Machine-learning estimates, not calculations

We ran ML-estimated HSE06 on the Fe_Hf-Ti_Hf complex in monoclinic HfO2 and found that its binding energy (positive if they attract) (Fe_Hf(0) + Ti_Hf(0) → Fe_Hf–Ti_Hf(0)) is 0.11 eV.